Surrogate-model predictions

Crystal  Symmetry  System  Theory  Remark  Result
wurtzite GaN  P63mc, #186  P–Mn defect pair (P_N–Mn_i)  surrogate HSE06 hybrid DFT  shallow levels aren't counted  transition level above valence band (+1/0) 2.48 eV
4H-SiC  P63mc  Pd on C's site next to interstitial Cu  estimated HSE06 hybrid DFT  shallow levels aren't counted  transition level above valence band (0/-1) 2.27 eV
molybdenite (MoS2)  P63/mmc, #194  Al–F defect pair (Al_Mo–F_S)  estimated HSE06 hybrid DFT  shallow levels aren't counted  transition level above valence band (0/-1) 0 eV
ceria (CeO2)  Fm-3m  Cl on O's site next to N on O's site  ML-predicted HSE06 hybrid DFT  shallow levels aren't counted  transition level above valence band (+3/+2) 1.57 eV